Estimates, from a fitted model

Columns: ML-estimated average volume per atom [Å^3]; ML-estimated Young's modulus [gigapascals]; ML-estimated bulk modulus B [GPa]
Pd5Ga2As | 14.95 120 149
Ce2Ni25As12 | 13.20 160 147
SrV2Ni3H2O10 | 10.97 120 89
HfN10 | 15.48 31 22.5
NaLaH4O4 | 10.60 57 42.0
Sr9Ho2O12 | 16.70 150 98
TiAg7C6Cl4O (P21/c, No. 14) | 18.84 30 31.1
Ba4In2O5Te2 | 22.9 75 60
FeNd4S10Sb2 | 22.4 70 60
Rb2Na14Pt3O14 | 14.18 68 55
Si0.1Mn0.9PtF6 | 13.25 47 24.9
Sr2LaGdO6 | 16.19 120 108
SeCu3 (R-3m, No. 166) | 15.13 75 83
Pr5Si2B2 | 23.8 90 64
NaDyH2Ru2SO9 | 10.86 100 92
BaGd | 46.3 24 15.8
Pr2VO5 (Cmc21, No. 36) | 14.34 140 117
CoCuAs | 12.90 120 131
Cs3P11 | 31.1 18 11.2
Cs2Hf0.99Re0.01Cl6 | 31.1 17 12.4
MnH5Tl5SFO3 | 16.75 30 27.6
TmNi2In | 16.56 130 111
TcBrF4 | 17.49 22 14.0
ErRu3Sn9 (R32, No. 155) | 21.6 130 100
EuRu4B | 15.02 190 190
R-3m AsBa2Br | 38.4 40 27.1
K3YTe3O12 | 14.92 110 79
Ga2Rh3H12Br3O12 (C2/c, No. 15) | 11.05 56 42.2
K3Pr2O4 | 20.3 61 52
NaEuSe2O8 | 13.75 66 55
KCdBr3 | 30.3 24 20.2
AgLa5PbO9 | 16.64 120 104